Values estimated by a neural network for possibly hypothetical materials (not simulated directly):

Within ML-r2SCAN+rVV10, Si2Te4O11N2 (P-1) is found to have a hole effective mass of 2.79 m₀.

Within ML-r2SCAN+rVV10, triclinic C32H26N2O4 (P-1) is found to have a hole effective mass of 8.4 m₀.